Values estimated by a neural network (not calculations):

Formula & Symmetry & Case & Theory & E_surf [J m-2] \\
\hline
RbLi3TiTeSe3 & P21 & (001) surface plane & ML-r2SCAN+rVV10 & 0.28 \\